Calculated results with some random noise added

bixbyite In2O3, Mo_In–Ga_In pair by approximate HSE06 → binding energy (energy released on pairing) for Ga_In⁰ + Mo_In¹⁺ -> (Ga_In-Mo_In)¹⁺ -0.18 eV
2H-AlN, O_N–Li_Al pair by approximate HSE06 → binding energy (energy released on pairing) for Li_Al²⁻ + O_N¹⁺ -> (Li_Al-O_N)¹⁻ 2.09 eV
monoclinic ZrO2, Nb_Zr–Mg_Zr pair by approximate HSE06 → (2−/3−) level relative to the valence band maximum 4.31 eV
Si [Fd-3m], V_Si-mediated Ge_Si diffusion, diamond-cubic, q=0 by approximate HSE06 → 3D migration barrier 0.33 eV
monoclinic HfO2 [P21/c], C on O's site next to La on Hf's site by approximate HSE06 → (3+/2+) level relative to the valence band maximum 3.23 eV
B1 MgO, V_O–Na_Mg pair by approximate HSE06 → binding energy (energy released on pairing) for Na_Mg¹⁻ + V_O²⁺ -> (Na_Mg-V_O)¹⁺ 1.31 eV
GaN [P63mc], Ge hopping between interstitial positions, wurtzite, q=+4 by approximate HSE06 (remark: In r2SCAN a form with the displaced host atom further from the guest, or the host further rearranged, lies up to 0.5 eV below the lowest compact form) → migration barrier in the (0 0 1) plane 2.39 eV
β-Ga2O3, Si_Ga–Hf_Ga pair by approximate HSE06 → binding energy (energy released on pairing) for Hf_Ga¹⁺ + Si_Ga¹⁺ -> (Hf_Ga-Si_Ga)²⁺ -0.06 eV
α-Al2O3 [R-3c], Ge on Al's site next to Zr on Al's site by approximate HSE06 → binding energy (energy released on pairing) for Ge_Al¹⁺ + Zr_Al¹⁺ -> (Ge_Al-Zr_Al)²⁺ -0.54 eV
β-Si3N4, V_N–Hf_Si pair by approximate HSE06 → binding energy (energy released on pairing) for Hf_Si¹⁻ + V_N¹⁻ -> (Hf_Si-V_N)²⁻ 2.15 eV
zircon-type HfSiO4, La_Hf by approximate HSE06 → (1+/0) level's depth below the conduction band minimum 6.72 eV
4H-SiC, vanadium-for-Si substitution adjacent to antisite Si on the C sublattice by approximate HSE06 → binding energy (energy released on pairing) for Si_C⁰ + vanadium_Si¹⁺ -> (Si_C-vanadium_Si)¹⁺ 1.27 eV
α-quartz SiO2 [P3221], S on O's site next to a vacancy of O by approximate HSE06 (remark: S_O–v_O(-2) has rearranged away from the named sites; the host may rearrange around S_O–v_O(-2)) → binding energy (energy released on pairing) for Fermi energy at the conduction band edge 0.38 eV
HfZrO4 [Pc], F on O's site next to a vacancy of Hf, an ordered alloy by approximate HSE06 (remark: the host may rearrange around F_O–v_Hf(0); F_O–v_Hf can rearrange into a lower defect; v_Hf(0) can rearrange into a lower defect; the host may rearrange around v_Hf(0); v_Hf can rearrange into a lower defect) → binding energy (energy released on pairing) for neutral pair from neutral constituents 4.32 eV
InGaZnO4 [P2/m], Sn_In–F_O pair, ordered alloy phase by approximate HSE06 (remark: at or just beyond a band edge in HSE06) → (2+/0) level relative to the valence band maximum 2.91 eV
BeO [P63mc], Cl migration by the interstitial mechanism, wurtzite, charge -1 by approximate r2SCAN → 3D migration barrier 1.85 eV